Surrogate-model predictions

| crystal | method | remark | result |
|---|---|---|---|
| tetragonal RbN₃ (112) with an orthorhombic Sr₃Sn₂O₇ (100) overlayer | ML-r2SCAN+rVV10 | - | work of separation per unit area 0.5 J/m² |
| α-Pt₂Si (100) with an anti-ThCr2Si2-type La₂BiO₂ (103) overlayer | ML-r2SCAN+rVV10 | - | work of separation per unit area 1.7 J/m² |
| cubic CsBr (100) with a bcc Na (110) overlayer | ML-r2SCAN+rVV10 | this method failed a lab check: work of separation | work of separation per unit area 0.2 J/m² |
| hexagonal CdS (112̄0) with a cubic Ca₃SnO (110) overlayer | ML-r2SCAN+rVV10 | - | work of separation per unit area 1 J/m² |
| HfSi (210)–Mg (0001) interface | ML-r2SCAN+rVV10 | this method has passed no lab check, and failed one on pairs that react | interface separation energy 2 J/m² |
| orthorhombic CrB (010) with a tetragonal Sn (100) overlayer | ML-r2SCAN+rVV10 | - | work of separation per unit area 3.2 J/m² |
| Cmcm ScGe(001) on P63/mmc Ta2GaC(0001) | ML-r2SCAN+rVV10 | - | work of separation per unit area 3.5 J/m² |
| P-43m Cu3VSe4(110) on P31c Si3N4(10-10) | ML-r2SCAN+rVV10 | - | work of separation per unit area 1.4 J/m² |
| hexagonal LiO (101̄2) with a trigonal Ni₂In₃ (011̄1) overlayer | ML-r2SCAN+rVV10 | this method failed a lab check: work of separation | work of separation per unit area 1.4 J/m² |
| trigonal Pr₂O₂Se (011̄1) with a hexagonal Mg (101̄1) overlayer | ML-r2SCAN+rVV10 | this method failed a lab check: work of separation | work of separation per unit area 0.9 J/m² |
| tetragonal Cu₂S (100) with a cubic KZnF₃ (110) overlayer | ML-r2SCAN+rVV10 | - | work of separation per unit area 0.6 J/m² |
| Fe(110) on LaOCl(001) (matlockite structure) | ML-r2SCAN+rVV10 | this method failed a lab check: a work of adhesion's change between two substrates | interface separation energy 0.7 J/m² |
| Pnma Ru4Si3(001) on I4/mmm TiGa3(001) | ML-r2SCAN+rVV10 | - | work of separation per unit area 3.8 J/m² |
| WSi₂ (101)–Au (001) interface | ML-r2SCAN+rVV10 | this method has passed no lab check, and failed one on pairs that react | interface separation energy 2.8 J/m² |
| Fm-3m PbS(100) on Imma Zn2SnO4(001) [spinel (100)] | ML-r2SCAN+rVV10 | - | work of separation per unit area 1.2 J/m² |
| antifluorite Na₂O (110) with a cubic Rb₂PtCl₆ (110) overlayer | ML-r2SCAN+rVV10 | - | work of separation per unit area 0.4 J/m² |